Surrogate-model predictions

estimated HSE06 gives the Cr interstitial in the first coordination shell of Sb substituting for Ge in germanium a binding energy (positive if they attract) (Sb_Ge(+1) + Cr_i(+1) → Sb_Ge–Cr_i(+2)) of -0.18 eV. ML-estimated HSE06 predicts that the Cl_O substitutional defect directly beside Li at an interstitial site in MgO (Fm-3m) has a neutral-state association energy of -0.01 eV.